ML estimates for known or invented materials

ML-r2SCAN+rVV10 run on AlGa2HgS5 [P21/m] finished: direction-averaged phonon thermal conductivity of the isotopically pure crystal at 300 K from the Boltzmann transport equation with r2SCAN = 1.4 W/(m K)
ML-r2SCAN+rVV10 run on ordered BeTe0.25Se0.75 [Pmm2, #25], temperature: 300 finished: direction-averaged phonon thermal conductivity of the isotopically pure crystal at 300 K from the Boltzmann transport equation with r2SCAN = 68 W/(m K)
ML-r2SCAN meta-GGA run on PtBe5Te6 [P42/mmc, #131] finished: direction-averaged phonon thermal conductivity of the isotopically pure crystal at 300 K from the Boltzmann transport equation with r2SCAN = 33 W/(m K)
ML-r2SCAN+rVV10 run on Lu2FeTeSe3 [P1, #1], 300 K finished: lattice thermal conductivity κl in the absence of isotopic disorder = 2.2 W/(m K)
ML-r2SCAN meta-GGA run on germanium disulfide [Pna21, #33], temperature: 300 finished: direction-averaged phonon thermal conductivity of the isotopically pure crystal at 300 K from the Boltzmann transport equation with r2SCAN = 4 W/(m K)
ML-r2SCAN+U run on orthorhombic nickel arsenate, 300 K finished: lattice thermal conductivity κl in the absence of isotopic disorder = 15 W/(m K)
ML-r2SCAN meta-GGA run on In2Be3Gd2Li4Sr2O13 [C2/m, #12] finished: direction-averaged phonon thermal conductivity of the isotopically pure crystal at 300 K from the Boltzmann transport equation with r2SCAN = 2.8 W/(m K)
ML-r2SCAN meta-GGA run on CdC6O4N2H2 [P21/c], at 300 K finished: lattice thermal conductivity κl in the absence of isotopic disorder = 1.6 W/(m K)